Crystal & Symmetry & System & Functional & off-diagonal contribution to lattice thermal conductivity in percent \\
\hline
La3UO6I3 & P63/m & at 300 K & ML-r²SCAN & 13.5 \\
Cu$_2$MgSnS$_4$ (copper magnesium tin sulfide) & #111 & at 300 K & ML-r²SCAN+rVV10 & 1.9 \\
MgSiTe3 & R-3 & at 300 K & ML-r²SCAN+rVV10 & 3.5 \\
Mo2Si4O7(PO4)4 & P-1 & at 300 K & ML-r²SCAN+U & 38.5 \\
ScYGe$_2$O$_7$ & #5 & at 300 K & ML-r²SCAN & 18.1 \\
Cu4HgCdSn2S8 & C2 & at 300 K & ML-r²SCAN & 7.3 \\
AlTaO$_4$ (aluminum tantalate) & #12 & at 300 K & ML-r²SCAN & 2.0 \\
MnTe$_6$O$_{13}$ & #148 & at 300 K & ML-r²SCAN+U & 34.8 \\